# A fitted model's guesses for known or invented materials

At the ML-r2SCAN+rVV10 level, TlGeSCl (space group R3m, no. 160) shows a hole DOS effective mass of 1.2 mₑ.
At the ML-HSE06 level, Cd2MoO7C (space group P21, no. 4) shows a D_calc of 4.9 g/cm3.